Machine-learning estimates, not calculations

## m-HfO2, Lu replacing Hf complexed with a Mn interstitial defect
ML-predicted HSE06 results
binding energy of the complex (energy released on pairing) for Lu_Hf^- + Mn_i^5+ → (Lu_Hf–Mn_i)^4+: 1.39 eV

## α-quartz SiO2 (P3_221, #154), Cu interstitial defect complexed with a K interstitial defect
ML-predicted HSE06 results
binding energy of the complex (energy released on pairing) for Cu_i^- + K_i^+ → (Cu_i–K_i)^0: 1.93 eV

## InGaZnO4 (P2/m, #10), Hf replacing Zn complexed with Re replacing In, ordered alloy
estimated HSE06 results
binding energy of the complex (energy released on pairing) for neutral defects: 0.22 eV

## diamond cubic Si (Fd-3m), Ge on Si's site next to Pd on Si's site
ML-HSE06 results
binding energy of the complex (energy released on pairing) for Ge_Si^0 + Pd_Si^+ → (Ge_Si–Pd_Si)^+: 0.07 eV

## α-Al2O3 (R-3c), Mg on Al's site next to Mg on Al's site
ML-HSE06 results
binding energy of the complex (energy released on pairing) for Mg_Al^- + Mg_Al^- → (Mg_Al–Mg_Al)^2-: -0.51 eV

## 4H-SiC, N replacing C complexed with S replacing Si
ML-predicted HSE06 results
binding energy of the complex (energy released on pairing) for N_C^+ + S_Si^2+ → (N_C–S_Si)^3+: -1.65 eV

## zinc-blende Si0.5Ge0.5, Mg replacing Si complexed with a K interstitial defect, ordered alloy
estimated HSE06 results
binding energy of the complex (energy released on pairing) for Mg_Si^2- + K_i^+ → (Mg_Si–K_i)^-: 0.88 eV

## ordered Hf0.5Zr0.5O2 (Pc, #7), Sc replacing Hf complexed with Y replacing Hf, ordered alloy
surrogate HSE06 results
binding energy of the complex (energy released on pairing) for neutral defects: 0.9 eV

## wurtzite GaN (P63mc), Br on N's site next to Zn on Ga's site
ML-estimated HSE06 results
binding energy of the complex (energy released on pairing) for Br_N^2+ + Zn_Ga^- → (Br_N–Zn_Ga)^+: 1.53 eV

## beta-Ga2O3, Sn replacing Ga complexed with a Cu interstitial defect
ML-HSE06 results
binding energy of the complex (energy released on pairing) for Sn_Ga^+ + Cu_i^+ → (Sn_Ga–Cu_i)^2+: -0.37 eV

## hexagonal La2O3 (P-3m1), Mg on La's site next to Mn on La's site
surrogate HSE06 results
binding energy of the complex (energy released on pairing) for Mg_La^- + Mn_La^3- → (Mg_La–Mn_La)^4-: -0.14 eV

## AlN, Sc replacing Al complexed with a Mn interstitial defect
estimated HSE06 results
binding energy of the complex (energy released on pairing) for Sc_Al^0 + Mn_i^0 → (Sc_Al–Mn_i)^0: 0.43 eV